Estimates, from a fitted model

Columns: ML-estimated highest Raman-active frequency [cm⁻¹]; ML-estimated volume per atom [Å³/atom]
Zn0.8S0.7Ga0.3P0.2: 388 20.0
Li2SnCl6: 365 22.8
Ca3Re2H20: 2061 9.10
As0.3P0.7: 445 20.3
Cs2LiMn(CPd)6: 1392 19.24
Dy3CoInSe7 (P63): 250 23.7
BaNdCd3GaS7: 375 23.8
TiFeBi0.75Nd0.25BaO6: 753 12.96
Rh0.67S0.04Se1.96: 300 19.54
chalcopyrite MgP2Ge: 404 21.9
ZrAgC2: 1006 13.02
As10Br18Cd19: 224 28.2
La2MgZrO6: 705 13.12
BaPdF4 (P4/nmm): 502 17.54
BaMg2WN4: 905 15.13
Cs2NaCrC6N6 (P21/c): 2151 20.2